Properties predicted by machine learning for real and hypothetical materials (not calculations).

[ML-r²SCAN+rVV10] RuC4O4 (ruthenium tetracarbonyl) (Ibam, No. 72): hole eff. mass = 2.90 m_0
[ML-r²SCAN+U] Na2Mn3(SeO3)6 (P21/c, No. 14): hole eff. mass = 9.6 m_0
[ML-r2SCAN] Mg8TaO3(SO4)7F (Cm, No. 8): hole eff. mass = 14.6 m_0
[ML-r2SCAN] BaOsO4 (I41/a, No. 88): hole eff. mass = 13.1 m_0
[ML-r²SCAN+rVV10] B5H24C5SeN2O (P21): hole eff. mass = 13.9 m_0
[ML-r²SCAN+rVV10] K2Sn2S3 (I213, No. 199): hole eff. mass = 0.42 m_0
[ML-HSE06 with spin-orbit coupling where it matters, averaged at 300 K, over all directions] MgCdBe2Te4 (Pc, No. 7), carriers: holes: average hole effective mass (HSE06) = 0.56 m_0
[ML-r²SCAN+rVV10] Rb6O2Te (P31m, No. 157): hole eff. mass = 9.5 m_0
[ML-r2SCAN] Sr2SnO4 (strontium orthostannate) (C2, No. 5): hole eff. mass = 5.8 m_0
[ML-r2SCAN] CaAlTlS4 (C2): hole eff. mass = 1.17 m_0
[ML-r²SCAN+rVV10] Cs4SnCd3F12 (Im-3m, No. 229): hole eff. mass = 1.09 m_0
[ML-r2SCAN] Rb6Sr2CaPu3O12 (P2/m, No. 10): hole eff. mass = 11.6 m_0
[ML-r2SCAN] Tl2Cu8W3S23 (P21/m, No. 11): hole eff. mass = 3.22 m_0
[ML-r²SCAN+rVV10] Te6H4FeCl3O4S (P-1): hole eff. mass = 2.64 m_0
[ML-r2SCAN] BaZn2V2O8 (I41/acd, No. 142): hole eff. mass = 6.4 m_0
[ML-r²SCAN, without spin-orbit coupling, averaged at 300 K, over all directions] As4O4 (P21/c, No. 14): average hole effective mass = 1.15 m_0
[ML-r²SCAN+rVV10] K5AgSb2 (R-3m, No. 166): hole eff. mass = 2.75 m_0
[ML-r²SCAN+U] SrCa2CoF8 (P2/m): hole eff. mass = 26.6 m_0
[ML-r²SCAN+rVV10] Ba2ScTaS6 (C2/m, No. 12): hole eff. mass = 1.01 m_0
[ML-r2SCAN] RaCa(CO3)2 (P321, No. 150): hole eff. mass = 2.98 m_0
[ML-r²SCAN+rVV10] MnZnGa3F10 (P213, No. 198): hole eff. mass = 21.2 m_0
[ML-r²SCAN+U] Na2GeSi4O10 (P1, No. 1): hole eff. mass = 6.5 m_0
[ML-r²SCAN+rVV10] Zn2P2S6 (zinc phosphorus trisulfide) (R-3, No. 148): hole eff. mass = 1.00 m_0
[ML-r²SCAN+rVV10] Na3Ba2US6 (C2/m, No. 12): hole eff. mass = 18.2 m_0
[ML-r²SCAN+U] Fr2TlVF6 (R-3m): hole eff. mass = 29.2 m_0
[ML-HSE06 with spin-orbit coupling where it matters, averaged at 300 K, over all directions] BaSb2S4 (P1): average hole effective mass (HSE06) = 1.39 m_0
[ML-r2SCAN] MgSeO4 (magnesium selenate) (Pnma, No. 62): hole eff. mass = 3.6 m_0
[ML-r2SCAN] K5SiP3 (P21/c, No. 14): hole eff. mass = 4.7 m_0
[ML-r2SCAN] Li6Ca3(BO3)4 (P-1, No. 2): hole eff. mass = 6.8 m_0
[ML-r²SCAN+rVV10] Ba3Al10Te6Se16 (Cccm): hole eff. mass = 1.60 m_0
[ML-r2SCAN] GaO (Immm): hole eff. mass = 0.68 m_0
[ML-r2SCAN] Sr3GeO5 (P4/ncc, No. 130): hole eff. mass = 2.78 m_0